Estimates for ideal, clean interfaces

surrogate r²SCAN+rVV10 gives a tetragonal NbAs(001)/antifluorite Na2O(111) junction (remark: this method failed a lab check: work of separation) a work of separation per unit area of 1.58 J m-2. surrogate r²SCAN+rVV10 gives a cubic NaCl(110)/orthorhombic ZrGeTe4(010) junction a work of separation per unit area of 0.23 J m-2. surrogate r²SCAN+rVV10 gives an AlB2-type ThNi2(10-10)/rhombohedral CaCO3(10-14) junction (remark: this method failed a lab check: work of separation) a work of separation per unit area of 1.02 J m-2. surrogate r²SCAN+rVV10 gives a monoclinic Ga2O3(100)/orthorhombic KAuO2(010) junction a work of separation per unit area of 0.37 J m-2. surrogate r²SCAN+rVV10 predicts that an AlB2-type ThNi2(10-10)/cubic Nb3Sn(110) junction has a work of separation per unit area of 5.23 J m-2. surrogate r²SCAN+rVV10 gives I-42d AgGaSe2(101) on P42/mnm MgH2(110) a work of separation per unit area of 0.81 J m-2. surrogate r²SCAN+rVV10 predicts that a rhombohedral BaSnF6(01-12)/tetragonal Li2CN2(101) junction has a work of separation per unit area of 0.54 J m-2. surrogate r²SCAN+rVV10 gives a fluorite-type PtIn2(111)/cubic AlAs(100) junction (remark: this method failed a lab check: work of separation) a work of separation per unit area of 1.28 J m-2. surrogate r²SCAN+rVV10 gives a tetragonal Nb5Te4(100)/tetragonal AgGaSe2(101) junction (remark: this method failed a lab check: work of separation) a work of separation per unit area of 0.29 J m-2. surrogate r²SCAN+rVV10 gives the Cd(0001)/RuO2(110) interface (remark: this method has passed no lab check, and failed one on pairs that react) an interface separation energy of 1.4 J m-2. surrogate r²SCAN+rVV10 predicts that the Zr(0001)/Ta2Si(112) interface (remark: this method has passed no lab check, and failed one on pairs that react) has an interface separation energy of 4.24 J m-2. surrogate r²SCAN+rVV10 predicts that Pnma IrSi(010) on Im-3m V(110) has a work of separation per unit area of 4.99 J m-2. surrogate r²SCAN+rVV10 predicts that a cubic V3Ge(110)/trirutile-type Bi2MgO6(110) junction (remark: this method failed a lab check: work of separation) has a work of separation per unit area of 7.19 J m-2. surrogate r²SCAN+rVV10 predicts that Cmcm CaAg(111) on Pm-3m SmRh(100) has a work of separation per unit area of 2.47 J m-2. surrogate r²SCAN+rVV10 predicts that a cubic Ge(100)/tetragonal Bi2O2Se(112) junction has a work of separation per unit area of 0.9 J m-2. surrogate r²SCAN+rVV10 gives a hexagonal Pd2Ge(11-21)/D019 Ti3Al(0001) junction a work of separation per unit area of 3.81 J m-2. surrogate r²SCAN+rVV10 gives a TaN(11-20) (P-6m2)/rhombohedral Ga2O3(01-12) junction (remark: this method failed a lab check: work of separation) a work of separation per unit area of 2.36 J m-2. surrogate r²SCAN+rVV10 gives a cubic CsPbCl3(110)/cubic Rb2S(110) junction a work of separation per unit area of 0.74 J m-2. surrogate r²SCAN+rVV10 predicts that C2/m TaSb2(10-1) on Fm-3m Yb(100) has a work of separation per unit area of 2.08 J m-2. surrogate r²SCAN+rVV10 predicts that Pm-3m SrTiO3(110) on P-4m2 AlGaAs2(100) [zincblende (110)] has a work of separation per unit area of 1.7 J m-2. surrogate r²SCAN+rVV10 predicts that an orthorhombic Cr3C2(001)/orthorhombic SrBi2Ta2O9(100) junction (remark: this method failed a lab check: work of separation) has a work of separation per unit area of 2.94 J m-2. surrogate r²SCAN+rVV10 gives a rhombohedral HgIn(01-12)/tetragonal LaOF(100) junction (remark: this method failed a lab check: work of separation) a work of separation per unit area of 0.67 J m-2. surrogate r²SCAN+rVV10 gives P6/mmm TiB2(10-11) on R-3m PdCoO2(0001) a work of separation per unit area of 4.84 J m-2. surrogate r²SCAN+rVV10 predicts that a monoclinic Ta6S(001)/orthorhombic FeAl6(001) junction has a work of separation per unit area of 4.3 J m-2.